Surrogate-model predictions

formula, space group, case, method, result
zinc-blende GaSb, -, +2 state of W_Ga with a neighbouring V_Ga, ML-estimated r2SCAN, long-range migration barrier 1.95 eV
HfSiO4, I41/amd, "+2 state of mobile interstitial Mn, zircon-type", ML-estimated HSE06, hopping barrier for long-range diffusion 0.46 eV